| Formula | Symmetry | Theory | Remark | Bandgap calculated with spin–orbit coupling (SOC) [eV] |
|---|---|---|---|---|
| KNaPuCl6 | P-31c | ML-r2SCAN+U+rVV10 | - | 1.59 |
| LaAgAl5 | P4/mmm | ML-DFT (r2SCAN) | - | 0.00 |
| Co5MgTe2 | No. 139 | ML-r2SCAN+rVV10 | - | 0.00 |
| AgH21C17Se14N6 | P1 | ML-hybrid DFT (HSE06) | - | 1.41 |
| WAs2O7 | No. 5 | ML-hybrid DFT (HSE06) | - | 3.67 |
| GeClF | No. 62 | ML-hybrid DFT (HSE06) | - | 4.64 |
| SrCrPt2Ga4 | R-3m | ML-DFT (r2SCAN) | - | 0.00 |
| AlMo5Pt2 | Pbam | ML-DFT (r2SCAN) | - | 0.00 |
| Ag6SSiO8 | I41/amd | ML-hybrid DFT (HSE06) | - | 0.91 |
| La4OsIr | No. 97 | ML-DFT (r2SCAN) | - | 0.00 |
| ordered Cs0.4Li0.6Br | No. 12 | ML-hybrid DFT (HSE06) | - | 5.60 |
| KCdCl3 | R-3 | ML-hybrid DFT (HSE06) | - | 5.27 |
| Ho4Mg2ZnIr3Pd | No. 164 | ML-DFT (r2SCAN) | 4f levels left out | 0.00 |
| Li3InF6 | No. 33 | ML-hybrid DFT (HSE06) | - | 8.00 |
| SrCdBr4 | No. 12 | ML-hybrid DFT (HSE06) | - | 4.06 |
| LiCaNi2P2 | No. 164 | ML-r2SCAN+rVV10 | - | 0.01 |
| SrIn2Co2Pt4 | No. 225 | ML-DFT (r2SCAN) | - | 0.00 |
| Sr2La2CoMo2O12 | Cm | ML-GW (G0W0@r2SCAN) | - | 1.78 |
| Zr8Mo4O16(AsO4)(PO4)7 | P1 | ML-hybrid DFT (HSE06) | - | 4.25 |
| AgSb2 | No. 160 | ML-hybrid DFT (HSE06) | - | 0.00 |
| NaBiWO4(SO4) | No. 82 | ML-hybrid DFT (HSE06) | - | 4.24 |
| MgCoPt2 | P4/mmm | ML-DFT (r2SCAN) | - | 0.00 |
| La8GeAs5 | I-4 | ML-r2SCAN+rVV10 | - | 0.00 |
| Rb2KLuH6 | No. 225 | ML-hybrid DFT (HSE06) | - | 4.16 |